Estimated by a model fitted to DFT

3C-SiC, diffusion of interstitial Mn, q = 0; surrogate r²SCAN; migration barrier: 2.44 eV
diamond-cubic Ge, diffusion of interstitial Ru, q = 0; ML-predicted r²SCAN; migration barrier: 0.67 eV
bulk 2H-WSe2, diffusion of interstitial Cr, q = +1; ML-predicted HSE; migration barrier: 0.88 eV
rhombohedral LaAlO3, diffusion of interstitial Se, q = +6; ML-r²SCAN; migration barrier: 3.17 eV